Surrogate-model predictions

| Formula | Symmetry | Case | Functional | Remark | Result |
|---|---|---|---|---|---|
| bixbyite In2O3 | - | nearest-neighbour pair of interstitial N and substitutional Ga on the In site | ML-predicted HSE06 | - | complex binding energy for total charge +1 0.55 eV |
| cubic BN | - | nearest-neighbour pair of a vacancy on the N sublattice and a single Mn interstitial | ML-estimated HSE06 | shallow levels aren't counted | +2/+1 level below the conduction band minimum 3.27 eV |
| wurtzite GaN | P63mc | I on the N sublattice in the first coordination shell of O occupying one N site | ML-predicted HSE06 | - | binding energy with pair and constituents neutral 0.32 eV |
| wurtzite ZnO | - | B_Zn substitution beside Al on the Zn site | ML-HSE06 | - | binding energy (positive if they attract) (Fermi level at the conduction band's bottom) -0.49 eV |
| monoclinic HfO2 | - | Li interstitial adjacent to a single Y atom replacing Hf | ML-HSE06 | - | binding energy (positive if they attract) (Y_Hf(-1) + Li_i(+1) → Y_Hf–Li_i(0)) 0.32 eV |
| silicon | - | Mn at an interstitial site adjacent to Ge substituting for Si | ML-predicted HSE06 | - | energy gain upon Ge_Si(0) + Mn_i(+2) → Ge_Si–Mn_i(+2) -0.01 eV |
| rhombohedral LaAlO3 | - | Li on La's site next to interstitial Cl | ML-estimated HSE06 | shallow levels aren't counted | E(+1/0) − E_VBM 0.79 eV |
| HfZrO4 | Pc | C on Zr's site next to Lu on Zr's site, an ordered alloy | ML-HSE06 | shallow levels aren't counted | +2/+1 transition level relative to the CBM (downward) 4.89 eV |
| crystalline InGaZnO4, with Ga and Zn ordered in rows | - | 0 state of Ar_int | ML-estimated HSE06 | - | migration barrier 0.97 eV |
| 4H-SiC | - | +1 state of the interstitial N atom | ML-predicted HSE06 | - | energy barrier for diffusion (excluding formation) 2.26 eV |
| baddeleyite (ZrO2) | - | vacancy on the Zr sublattice adjacent to the Sb_Zr substitutional defect | surrogate HSE06 | - | binding energy of the pair in charge state -3 1.15 eV |
| zinc-blende InP | F-43m | Mo occupying one In site adjacent to C at a site normally held by P | estimated HSE06 | - | binding energy (positive if they attract) (C_P(-1) + Mo_In(+1) → C_P–Mo_In(0)) 0.51 eV |
| ZnTe | F-43m | Ga_int(+1), zinc-blende | ML-estimated r2SCAN | - | migration barrier 0.99 eV |
| bulk 2H-WS2 | - | nearest-neighbor pair of a H interstitial and substitutional Be on the W sublattice | surrogate HSE06 | - | charge-conserving binding energy for Be_W(-2) + H_i(0) → Be_W–H_i(-2) 1.97 eV |
| α-Al2O3 | R-3c | Lu_Al-V_Al pair | ML-estimated HSE06 | - | binding energy, neutral complex from neutral partners 0.84 eV |
| ZrSiO4 | I41/amd | Cu_Zr-Ti_Zr complex | ML-estimated HSE06 | shallow levels aren't counted | transition level for +1/0 relative to the VBM 0.29 eV |
| wurtzite AlN | - | single Na atom replacing Al adjacent to Na on the Al sublattice | ML-predicted HSE06 | - | reaction energy gain for Na_Al(+1) + Na_Al(+1) → Na_Al–Na_Al(+2) 0.48 eV |
| α-quartz SiO2 | P3221 | Cu_Si-S_O pair | ML-estimated HSE06 | shallow levels aren't counted | E_C − ε(-2/-3) 2.2 eV |
| GeO2 | P3121 | bismuth migration by the interstitial mechanism, α-quartz, charge +1 | ML-HSE06 | - | migration enthalpy 0.78 eV |
| Ge | - | complex formed by vanadium at a substitutional site and interstitial K | estimated HSE06 | - | pairing energy for neutral defects (positive means attraction) 1.27 eV |
| ZnSe | F-43m | mobile interstitial Hf with charge 0, zinc-blende | estimated HSE06 | - | migration energy 1.33 eV |
| tetragonal rutile SnO2 | - | complex of one Mg atom in place of a host Sn atom and one N atom in place of a host O atom at nearest-neighbour separation | ML-HSE06 | - | energy released by the reaction Mg_Sn(0) + N_O(0) → Mg_Sn–N_O(0) 1.71 eV |
| monoclinic Ga2O3 | - | nearest-neighbor pair of a Ga vacancy and C replacing an O atom | ML-estimated HSE06 | - | pair binding energy (C_O(0) + v_Ga(-3) → C_O–v_Ga(-3)) 0.29 eV |
| bixbyite Y2O3 | - | As atom occupying an Y site paired with F at an O site | surrogate HSE06 | - | energy gain upon As_Y(-2) + F_O(+1) → As_Y–F_O(-1) 1.25 eV |
| zinc-blende GaP | F-43m | beryllium replacing a gallium atom next to antimony at a gallium site | surrogate HSE06 | - | association energy for Be_Ga(-1) + Sb_Ga(+2) → Be_Ga–Sb_Ga(+1) 0.71 eV |
| wurtzite BeO | P63mc | complex of substitutional Mg on the Be sublattice and Zr on the Be site | surrogate HSE06 | shallow levels aren't counted | transition level for 0/-2 relative to the VBM 8.41 eV |
| Cu2O | Pn-3m | N_i [+1], cuprite | ML-estimated r2SCAN | - | activation energy for migration 0.99 eV |
| C | Fd-3m | Zr migration by the interstitial mechanism, diamond-cubic, charge +1 | ML-estimated r2SCAN | - | hopping barrier for long-range diffusion 2.52 eV |
| zinc-blende GaAs | F-43m | As vacancy directly beside one Sr atom in place of a host Ga atom | estimated HSE06 | - | neutral binding energy 2.39 eV |
| HfSiO4 | I41/amd | Ti on Si's site next to interstitial Na | ML-estimated HSE06 | shallow levels aren't counted | -2/-3 level below the conduction band minimum 0.24 eV |
| MgO | Fm-3m | nearest-neighbor pair of a F interstitial and a vacancy on the O site | estimated HSE06 | shallow levels aren't counted | transition level below conduction band (+1/0) 2.8 eV |
| rhombohedral LiTaO3 | - | +1 state of As_i | estimated HSE06 | - | activation energy for migration 1.02 eV |